Surrogate-model predictions for known or invented materials (not simulated directly)

Si$_{2}$RhB (space group Cmcm) was studied in ML-r²SCAN, where its mean sound speed equals 4.51 km/s.

RuTe$_{3}$ (space group P6$_{3}$22) was studied in ML-r²SCAN, where its mean sound speed equals 2.58 km/s.

Within ML-r²SCAN, Ti$_{2}$Mn$_{5}$SnGe (space group P$\bar{6}$m2) is found to have a mean sound speed of 3.16 km/s.

Within ML-r²SCAN, ErRhIn (space group Pnma) is found to have a mean sound speed of 1.93 km/s.

C6H16F2N2O6SU (space group P-1) was studied in ML-r2SCAN+rVV10, where its mean sound speed equals 2.08 km/s.

Ra$_{2}$Y$_{4}$Cd$_{3}$Ir$_{3}$Se$_{11}$ (space group P$\bar{3}$m1) was studied in ML-r²SCAN, where its mean sound speed equals 2.26 km/s.

CoScN$_{2}$ (space group R$\bar{3}$m) was studied in ML-r²SCAN, where its mean sound speed equals 6.10 km/s.

Y2Rh2Al2C (space group C2/m) was studied in ML-r²SCAN, where its mean sound speed equals 3.06 km/s.

Y$_{3}$AgAl$_{3}$ (space group C2/m) was studied in ML-r²SCAN, where its mean sound speed equals 3.35 km/s.

O$_{4}$H$_{12}$IrNS$_{5}$ (space group Cc) was studied in ML-r2SCAN+rVV10, where its mean sound speed equals 2.04 km/s.

K3Sn2F7 (space group C2) was studied in ML-r2SCAN+U, where its mean sound speed equals 1.81 km/s.

UO$_{2}$Br$_{2}$ (space group Pnma) was studied in ML-r²SCAN, where its mean sound speed equals 1.69 km/s.